At the ML-r2SCAN+rVV10 level, BaNa3Sr4BAs6 (C2/c) shows a m_h of 1.12 m_e.

At the ML-r2SCAN+rVV10 level, strontium calcium lead bromide (Sr2CaPb3Br12) (C2/m, no. 12) shows a m_h of 2.02 m_e.

At the ML-r2SCAN+rVV10 level, KNa5Li2HfI12 (C2/m) shows a m_h of 1.97 m_e.

At the ML-r2SCAN+rVV10 level, RbTl2IF2 (P21/m) shows a m_h of 1.51 m_e.

According to ML-r2SCAN, yttrium oxyiodide (P4/nmm, no. 129) has a m_h of 0.87 m_e.

According to ML-r2SCAN+rVV10, gold gallium zirconium oxide (AuGaZrO4) (C2/m, no. 12) has a m_h of 1.06 m_e.

According to ML-r2SCAN+rVV10, Hg2K2STe2 (C2/m, no. 12) has a m_h of 0.62 m_e.

At the ML-r2SCAN+rVV10 level, C18H26CuN4O4 (P-1, no. 2) shows a m_h of 20.2 m_e.

At the ML-r2SCAN level, CsKO4Sb2 (C2, no. 5) shows a m_h of 2.58 m_e.

According to ML-r2SCAN, BeF2 (C2/c) has a m_h of 8.0 m_e.

At the ML-r2SCAN level, HoMn3PSeO4F4 (R3) shows a m_h of 11.8 m_e.

At the ML-r2SCAN level, strontium ruthenium tungsten oxide (Sr4Ru2WO12) (R-3, no. 148) shows a m_h of 4.7 m_e.

According to ML-r2SCAN+U, B4BaF20Ni3 (Pm, no. 6) has a m_h of 34 m_e.

According to ML-r2SCAN+rVV10, averaged at 300 K, O6ScTeY (P42nm, no. 102) has a direction-averaged hole mass of 2.27 m_e.

According to ML-r2SCAN+rVV10, Ge2Se2SnTe (Aea2, no. 41) has a m_h of 0.224 m_e.

At the ML-r2SCAN+rVV10 level, magnesium beryllium telluride (MgBe4Te5) (Cmc21, no. 36) shows a m_h of 0.59 m_e.